crystal	method	remark	elastic modulus (E) [GPa]
amorphous Ag96Mg4 oxynitride with 38% N	ML-r2SCAN+rVV10	a learned potential made the glass	57
a-(La2O3)0.367(SiO2)0.561(Bi2O3)0.072	ML-r2SCAN+rVV10	a learned potential made the glass	73
a-(Y2O3)0.321(WO3)0.507(B2O3)0.172	ML-r2SCAN+rVV10	a learned potential made the glass	64
amorphous Al73Zr27 oxynitride with 50% N	ML-r2SCAN+rVV10	a learned potential made the glass	173